Estimated by a model fitted to DFT

Formula & Theory & Remark & Separation work [J/m2] \\
\hline
SrSnO$_{3}$(001) with a Nb(110) overlayer & ML-estimated r2SCAN+rVV10 & this method failed a lab check: a work of adhesion's change between two substrates & 3.94 \\